Task: estimate the ML-r²SCAN+rVV10 result for a Pt3Sn(111)/Zr-terminated Zr2SnC(0001) (211 MAX type) stack (remark: this method failed a lab check).
Answer: separation work 4.8 J/m²

Task: estimate the ML-r²SCAN with HSE06 band edges result for Ca5Au3 on a Si(001) substrate, with segregated Pd (remark: this method failed a lab check).
Answer: electron Schottky barrier 0.4 eV

Q: What does ML-r²SCAN give for O4SiB (No. 124)?
A: The B0 is 56 GPa.

Q: What does ML-r²SCAN+rVV10 give for a-W87Si13 (remark: a learned potential made the glass)?
A: The material density is 16.6 g cm⁻³.